Surrogate-model predictions for known or invented materials:

Within ML-r²SCAN+rVV10 with HSE06 band edges, a film of tetragonal Nb4O5(201) on cubic BeS(110) (remark: this method failed a lab check) is found to have a p-type SBH of 2.5 eV.
Within ML-r²SCAN+rVV10 with HSE06 band edges, P4/mmm MnGa(110) on F-43m CdSe(110) (remark: this method failed a lab check) is found to have a p-type SBH of 1.6 eV.